Estimates from a network trained on simulations for known or invented materials

TaB3MoP7NO21 (P213) was studied in ML-r²SCAN+U, where its electron density of states mass equals 19.9 m_e.
InNa$_2$AsF$_8$ (Cmmm) was studied in ML-r²SCAN+U, where its electron density of states mass equals 2.18 m_e.
the cesium rubidium technetium oxide CsRbTcO$_4$ (P3m1) was studied in ML-DFT-r2SCAN, where its electron density of states mass equals 6.9 m_e.
BaGe$_6$N$_8$ (Imm2) was studied in ML-DFT-r2SCAN, where its electron density of states mass equals 1.71 m_e.
the yttrium gallium zirconium oxide YGaZrO$_5$ (Pbam) was studied in ML-r²SCAN+U, where its electron density of states mass equals 0.60 m_e.
Within ML-DFT-r2SCAN, La$_3$TeO$_9$B (P6$_3$) is found to have an electron density of states mass of 1.35 m_e.
Within ML-r²SCAN+rVV10, Sn$_3$Se$_4$I$_2$ (P1) is found to have an electron density of states mass of 1.01 m_e.
Within ML-r²SCAN+U, the barium neodymium lead oxide BaNdPbO$_4$ (Pnma) is found to have an electron density of states mass of 2.13 m_e.